Estimates, from a fitted model

compound | ML-estimated electrical resistivity [μΩ cm]
Bi₂Zn = 64
AuGe = 20
GeNbPd = 140
PSb₂ = 71
ErMnPb = 160
Lu₀.₈₅Ho₀.₁₅B₄ = 30
Cr₁₁Si₈ = 180
Pb₃S = 68
MnPb₃Sr₅ = 180
Ti₅Sb₂.₆Pd₀.₄ (I4/mcm, tetragonal) = 220
Al₀.₂B₀.₈ = 7.0
Rh₁.₀₈Ge₀.₈₅Si₀.₁₅ (P2₁3, cubic) = 100
Si₀.₁Sn₃.₉₀₈P₂.₉₂ = 48
PdNi3Si = 39
B₇PtY₃ = 72
HfYb₂ = 49
Rh₅Si₂ = 90
LiNSr₃ = 80
Ca₃Na₅O = 9
Ge₂Ni₃S₂ = 50
AuInTi₂ = 63
Fe₁.₂Pt₁.₈S (I-4, tetragonal) = 180
Au₂CdLa = 44
B₄Cr₆Hf = 49
MnNi0.01Cu0.99Sb = 77
FeSb₁.₆Bi₀.₄Te = 320
La₀.₇₆Lu₀.₂₄As = 250
Cr2AuC = 66
Na2AlPb = 220
Pb₂Pt₃ = 73
BiO₂Pd = 38
CCr₂Si₂Sm = 130